At the ML-r2SCAN level, TaRu5 in P-62m, #189 shows a bulk modulus K of 316 GPa.
According to ML-r2SCAN, Bi3O5 in P-1 (remark: without LO-TO splitting) has a maximum zone-center phonon frequency (no LO-TO splitting) of 632 1/cm.
At the ML-r2SCAN+rVV10 level, C9H15N3O6S in P-1 shows an effective mass of electrons of 8.6 m₀.
At the ML-r2SCAN with HSE06's shift level, amorphous Sb42Ge20S38 (remark: a learned potential made the glass; this method failed a lab check) shows a predicted optical band gap (Tauc) of 0.54 eV.
At the ML-r2SCAN with HSE06 band edges level, the As_Te defect in ErAsTe in Pnma, #62 (remark: further charges may be stable; 4f levels left out) shows an acceptor level (0/-) above Ev of 0.00 eV.
At the ML-r2SCAN level, a neutral Ge vacancy in ZrCo2Ge2 in I4/mmm (Ge-rich) shows a ΔEf of 2.55 eV.
According to ML-r2SCAN+rVV10 with HSE06 band edges, a film of LiGa(111) [Fd-3m] on GaN(11-20) [P63mc], fit 2 (remark: this method failed a lab check) has an electron barrier height of 1.02 eV.
At the ML-HSE06 level, Sc8SnTe4MoS2 in P2/m shows a predicted VBM–CBM gap of 0.00 eV.
According to ML-r2SCAN+rVV10, Si0.61Zr0.32Ca0.07OxNy glass (N/(N+O) = 0.44) (remark: a learned potential made the glass) has a formation energy per atom of -2.31 eV per atom.
At the ML-r2SCAN+U level, CuMnAsO4 in Cmcm shows a hole mass of 3.3 m₀.
At the ML-r2SCAN level, Ga0.83Ta0.17O1.67 glass (remark: a learned potential made the glass) shows a formation energy per atom of -2.41 eV per atom.
According to ML-r2SCAN+rVV10, a film of Cu2GeS3(010) [Cc] on HfS3(001) [P21/m] (remark: this method failed a lab check) has an interface separation energy of 0.24 J/m^2.